Calculated results with some random noise added

baddeleyite-type HfO2, W replacing Hf neighboring S replacing O; approximate HSE (remark: a level of S_O–W_Hf may be missing); transition level above valence band (+1/0) 3.09 eV
baddeleyite (ZrO2), La replacing Zr neighboring Cl replacing O; approximate HSE; transition level above valence band (+4/+2) 0.77 eV
corundum (Al2O3), Mg replacing Al neighboring Cl replacing O; approximate HSE; transition level above valence band (+2/0) 0.88 eV
4H-SiC, Sc replacing Si neighboring Be replacing Si; approximate HSE (remark: Be_Si–Sc_Si can rearrange into a lower defect); transition level above valence band (-2/-3) 1.73 eV